Predictions of a model fitted to DFT

Formula	Symmetry	Method	G [GPa]
Mg2SiTe4	I-4	ML-r2SCAN+rVV10	14.7